# Machine-learning estimates

[ML-r2SCAN+rVV10] Be2Pd5Ni5 [C2/m, #12]: magnetisation = 0.300 T